Estimates from a network trained on simulations for known or invented materials (not simulated directly).

| Formula | Symmetry | Case | Method | Remark | Result |
|---|---|---|---|---|---|
| Nb in Pt at 900 K | - | - | ML-r2SCAN | - | ΔG_seg (bulk → GB) 0.0 eV |
| V(110)/1L MoS2 | - | - | ML-r²SCAN+rVV10 | - | work of separation without relaxation 2.6 J m⁻² |
| W(110)/YAlO3(100) | - | - | ML-r²SCAN+rVV10 | this method failed a lab check | ideal work of separation (W_sep) 1.8 J m⁻² |
| Sr3ZnH2C24F2 | P4/mmm | - | ML-r2SCAN | - | bulk elastic modulus 133 GPa |
| InxGa1−xSb (x = 0.1875)/InxAl1−xAs (x = 0.625) interface on a (001) In0.75Al0.25As substrate | - | - | ML-HSE06+SOC | this method failed a lab check | conduction band offset (In0.625Al0.375As relative to In0.1875Ga0.8125Sb) -0.4 eV |
| Ti2Ru3As2 | R3m | Al on Ti's site | ML-r²SCAN with HSE06 band edges | further charges may be stable | (-1/0) acceptor level above the valence band 0.0 eV |
| rhombohedral SrCeN2 | #166 | - | ML-r2SCAN | - | electronic part of the relative permittivity (εel) 8 |
| trigonal Y3In8SbSe2S10 | #164 | - | ML-r²SCAN+rVV10 | - | E_form -1.1 eV/atom |